Machine-learning estimates, not calculations

According to ML-estimated r²SCAN+rVV10, Pnma BaH2(001) on R-3m KErS2(0001) has a work per unit area to separate the interface into two free surfaces of 0.65 J m-2.
According to ML-estimated r²SCAN+rVV10, tetragonal Zr3Te(100) on cubic Cu3Au(100) has a work per unit area to separate the interface into two free surfaces of 2.94 J m-2.
According to ML-estimated r²SCAN+rVV10, cubic PtSn2(111) on MoSi2-type OsAl2(110) (remark: this method failed a lab check: work of separation) has a work per unit area to separate the interface into two free surfaces of 2.21 J m-2.
At the ML-estimated r²SCAN+rVV10 level, orthorhombic Y3Ge5(011) on cubic YP(100) shows a work per unit area to separate the interface into two free surfaces of 1.34 J m-2.